Li (110)/BaGeF6 (01-12) contact by ML-r2SCAN+rVV10 with HSE06 band edges (remark: this method failed a lab check) => Schottky barrier height for electrons 0.82 eV
Rh3CrO6(1 0 -1) (P2/c, No. 13), from the bulk band edges by ML-r2SCAN+U => ionization potential (IP) 5.28 eV
Co7Mn2Pu8Ce2Si (P-6m2, No. 187) by ML-r²SCAN (remark: without LO-TO splitting) => highest optical phonon frequency at Γ 254 cm^-1
Pb3O4 (100) on top of V3S (110) by ML-r2SCAN+rVV10 (remark: this method failed a lab check) => work of separation W_sep 2.69 J m⁻²
Sr6Li2GeBi3Sb3O21 (C2/c, No. 15) by ML-HSE06 => estimated energy gap 3.72 eV
ordered AgInSe1.5Te0.5 (C2, No. 5) by ML-r2SCAN+rVV10 (remark: without LO-TO splitting) => highest optical phonon frequency at Γ 210 cm^-1
La7Eu3Mn14O36 (C2) by ML-r²SCAN => heat of formation -2.78 eV per atom
CdPd3Zr2 (P4/mmm, No. 123), neutral cadmium vacancy, cadmium-rich environment by ML-r²SCAN => formation energy 1.45 eV
β-AlGa0.5In0.5O3–β-Al1.5In0.25Ga0.25O3 heterointerface on β-In0.5Ga1.5O3(−201) by an ML model of a dielectric-dependent hybrid + SOC (remark: this method failed a lab check) => valence band discontinuity ΔEv (positive if higher in β-AlIn0.5Ga0.5O3) 0.32 eV
V2B3 (010) on top of hexagonal CuAlO2 (10-10) by ML-r2SCAN+rVV10 (remark: this method failed a lab check) => work of separation W_sep 2.09 J m⁻²
fcc metallic rhodium, single vanadium impurity atom by ML-r²SCAN => enthalpy of solution from the pure element -1.73 eV
RaSb2O6 (P-31m, No. 162) by ML-r²SCAN => total (electronic + ionic) dielectric constant 9.3
Ca2Pt3ZnAl4 (P-4m2) by ML-r²SCAN => incompressibility 102 GPa
BeZrB2O6 (R-3, No. 148) by ML-r²SCAN (remark: without LO-TO splitting) => highest optical phonon frequency at Γ 1270 cm^-1
Rh15CoMg8O32 (R-3m, No. 166) by ML-r²SCAN => modulus of rigidity 61 GPa
amorphous Sb30Si12Te34Se24 by an ML model of a learned potential => volumetric mass density 4.96 g/cm³
C impurity in W at T = 600 K by ML-r²SCAN => grain-boundary segregation free energy ΔG_seg -2.84 eV
In0.125Ga0.875As0.0625Sb0.9375–Mg0.5Zn0.5Te heterointerface on GaSb(001) by ML-HSE06 + SOC (remark: this method failed a lab check) => conduction band discontinuity ΔEc (positive if higher in Zn0.5Mg0.5Te) 0.86 eV
MnCrHfV (F-43m, No. 216) by ML-r²SCAN => modulus of rigidity 58 GPa
NaCSO3F3(1 1 0) (P-1, No. 2), from the bulk band edges by ML-HSE06 => ionization potential (IP) 9.12 eV
β-W (100)/Bi2Se3 (0001) contact, fit 2 by ML-r2SCAN+rVV10 with HSE06 band edges (remark: this method failed a lab check) => Schottky barrier height for electrons -0.53 eV
amorphous Ge0.29As0.27Sb0.23S0.21 by ML-r²SCAN (remark: a learned potential made the glass) => static relative permittivity 23.8
Ca3TiO6 (Pbcn, No. 60) by ML-HSE06 => estimated energy gap 4.88 eV
CoSn2/Ge (111) metal-semiconductor junction by ML-r²SCAN => γ_int 0.59 J m⁻²
Ce4Sn3 (P-1), (001) surface by ML-RPBE => DFT (RPBE) adsorption energy for H* -0.49 eV
amorphous Sc0.41Si0.37Al0.14Ti0.08Ox by ML-r²SCAN (remark: a learned potential made the glass) => energy of formation (E_form) -3.25 eV per atom
Bi3Nb on amorphous HfO2 by ML-r²SCAN (remark: a learned potential made the glass; this method failed a lab check) => effective work function (EWF) 4.35 eV
NaPd5As (P4/mmm, No. 123) by ML-PBEsol + SOC => resistivity ρ at 300 K 11.5 μΩ·cm
In2HfO6(0 1 0) (C2/m, No. 12), from the bulk band edges by ML-HSE06 => ionization potential (IP) 6.99 eV
amorphous aluminum silicon oxynitride (Al0.72Si0.28O0.872N0.512) by ML-r²SCAN (remark: a learned potential made the glass) => energy of formation (E_form) -2.31 eV per atom
Mg3SbN(10-10) (P63/mmc, No. 194) by ML-r2SCAN+rVV10 => ionization potential (IP) 4.50 eV
AlGaS3(3 1 -1) (Cc, No. 9), from the bulk band edges by ML-HSE06 => ionization potential (IP) 6.98 eV